Output of a DFT surrogate for possibly hypothetical materials (not first-principles results).

We ran ML-r²SCAN on Rh₃Cu₃Ga₂ (Pmmm) and found that its DOS(EF) (with SOC) is 0.558 per eV per atom.